According to ML-r2SCAN, ZnBeSi2P4 in I-42m has a hole eff. mass of 0.43 m₀.
According to ML-HSE06, ThCeTe2H2Cl2 in P-3m1 has a predicted band gap of 2.12 eV.
At the ML-r2SCAN level, Lu6V2Ga2Si7PtW in Amm2 shows a modulus of rigidity of 84 GPa.
According to ML-r2SCAN, Sn6GeO8(21-30) surface in P6_3mc has an E_surf of 0.34 J/m2.
According to ML-r2SCAN, the (102) face of Cr-Mo compound Cr2Mo in Pbcn has a WF of 4.10 eV.
At the ML-r2SCAN with HSE06's shift level, melt-quenched amorphous (HfO2)0.901(Ga2O3)0.099 (remark: a learned potential made the glass; this method failed a lab check) shows a predicted Tauc gap of 5.34 eV.
According to ML-r2SCAN, Ag2H6Ga3C4Cl in P-6m2 has a predicted band gap of 0.94 eV.
According to ML-r2SCAN, the (01-12) surface of IrPtSb3 in R-3 has a WF of 4.65 eV.
At the ML-r2SCAN level, the Pd-Pt-Al compound Pd5PtAl2 in Pbam shows a modulus of rigidity of 60 GPa.
According to ML-r2SCAN+rVV10, Cd(0001) on BeO(10−10) (wurtzite structure) (remark: this method failed a lab check) has a work of separation (WoS) of 0.41 J/m2.
At the ML-r2SCAN+D4 level, the (100) face of CaMgRh2O5 (calcium magnesium rhodium oxide) in Pmc2_1 shows an ionization energy of 2.97 eV.
According to ML-r2SCANh, TlHBr2 in R-3m has a static dielectric constant of 16.3.
According to ML-HSE06, the (10-10) face of SrPtO3 (strontium platinum oxide) in P6_3mc (from the bulk band edges) has an ionization energy of 5.07 eV.
According to ML-r2SCAN+U, Co2SeO3F2 in Pnma has an electron effective mass of 15.0 m₀.
According to ML-r2SCAN, melt-quenched amorphous (SiO2)0.876(La2O3)0.101(Ta2O5)0.022 (remark: a learned potential made the glass) has a predicted energy gap including band tails of 4.42 eV.
At the ML-r2SCAN level, Ag8Re3Fe2Al3Sr3 in Immm shows a free-carrier plasma frequency of 2.55 eV.
At the ML-r2SCAN with hybrid band edges level, the a-Ge0.8B0.2O1.9/GaN interface (remark: a learned potential made the glass; this method failed a lab check) shows a conduction-band edge of Ge0.8B0.2O1.9 above that of GaN of 1.41 eV.
At the ML-r2SCAN level, tin(II) chloride fluoride in P4_2/mcm (remark: without LO-TO splitting) shows a top zone-centre optical mode of 325 cm^-1.
According to ML-PBEsol with spin–orbit coupling, Sc3Bi2Se (scandium bismuth selenide) in P-3m1 has a ρ(300 K) of 38.4 uOhm cm.
According to ML-r2SCAN+rVV10, Cr3C2(001) [Pnma] on Mo3Te4(10-11) [R-3], coincidence cell 2 (remark: this method failed a lab check) has a work of interfacial separation of 1.96 J/m2.
At the ML-r2SCAN level, the (130) face of Zr2TiO6 (zirconium titanium oxide) in C2/c (from the bulk band edges) shows an ionization energy of 7.34 eV.
At the ML-HSE06 level, CaBa2As6S3 in P6_322 shows a predicted band gap of 1.52 eV.
According to ML-r2SCAN+rVV10, a neutral Ga monovacancy (V_Ga) in GaCdSbTe in I2_12_12_1 (Ga-rich chemical potentials) has a defect formation enthalpy ΔHf of 2.26 eV.
According to ML-HSE06, Fe23Y8SiGeB9 in P-62m has a predicted band gap of 0.00 eV.